ML estimates for known or invented materials (not simulated directly):

When Cd2Ge2As3N (C2) is calculated with ML-r2SCAN+rVV10, the CIE 1976 lightness is 66.1.

When La2PdSn (P21/m) is calculated with ML-r²SCAN, the CIE 1976 lightness is 74.1.